ML-DFT (r2SCAN) predicts that U5Rh4Si10 in P4/mbm has an estimated energy band gap of 0.0 eV.
ML-DFT (r2SCAN) gives Y3Ga in P21/m an estimated energy band gap of 0.0 eV.